Surrogate-model predictions

compound & space group & case & functional & result \\
\hline
bixbyite In2O3 & - & extra H atom between lattice sites paired with the Ca_In substitutional defect at nearest-neighbour distance & estimated HSE06 & binding energy (positive if they attract) (between neutral defects) 2.73 eV \\
2H-MoS2 & P63/mmc & Li-on-Mo substitution directly beside As occupying one S site & estimated HSE06 & binding energy (positive if they attract) (As_S(-1) + Li_Mo(-2) → As_S–Li_Mo(-3)) -0.16 eV \\
monoclinic HfO2 & - & As on Hf's site next to Sn on Hf's site & surrogate HSE06 & Fermi-level-dependent binding energy at mid-gap 0.19 eV \\
4H-SiC & - & Re_C substitutional defect in the first coordination shell of B at a site normally held by Si & estimated HSE06 & binding energy (positive if they attract) (between neutral defects) 4.23 eV \\
h-BN & P63/mmc & Ga_B-H_i pair & ML-estimated HSE06 & binding energy with the Fermi level at mid-gap 0.74 eV \\
HfZrO4 & Pc & Al on Hf's site next to a vacancy of Hf, an ordered alloy & ML-predicted HSE06 & binding energy with the Fermi level at mid-gap 0.07 eV \\
zinc-blende CdTe & - & I at a site normally held by Te and the As_Te substitutional defect side by side & ML-estimated HSE06 & Fermi-level-dependent binding energy at the valence band's top -0.01 eV \\
monoclinic Ga2O3 & - & complex of N at an O site and Se replacing an O atom & ML-estimated HSE06 & binding energy (attraction positive) for N_O(-1) + Se_O(0) → N_O–Se_O(-1) 0.06 eV \\
MgO & Fm-3m & Mn at a site normally held by Mg as a nearest neighbour of a vacancy on the O sublattice & ML-estimated HSE06 & complex binding energy for total charge +3 -0.68 eV \\
diamond (C) & - & Li_i defect and a single Ga atom replacing C on neighbouring sites & ML-estimated HSE06 & complex binding energy for total charge 0 1.9 eV \\
α-quartz GeO2 & - & C on Ge's site next to interstitial Be & ML-predicted HSE06 & binding energy (positive if they attract) (Fermi level at mid-gap) 1.07 eV \\
diamond cubic Si & - & interstitial H next to interstitial Li & estimated HSE06 & neutral binding energy 1.59 eV \\
rutile SnO2 & - & single In atom replacing Sn directly beside the Ba_Sn substitutional defect & ML-HSE06 & binding energy in the neutral charge state 1.03 eV \\
zinc-blende InP & - & complex of substitutional Cu on the In sublattice and a S_P substitution & ML-estimated HSE06 & binding energy of the complex formed via Cu_In(-2) + S_P(+1) → Cu_In–S_P(-1) 0.92 eV \\
wurtzite GaN & - & Cl in place of one N atom paired with interstitial Co & ML-HSE06 & binding energy at E_F = the conduction band's bottom 0.24 eV \\
α-Al2O3 & - & first-neighbour pair formed by the Fe-on-Al substitution and the Be-on-Al substitution & ML-estimated HSE06 & binding energy of the -2 complex -0.3 eV \\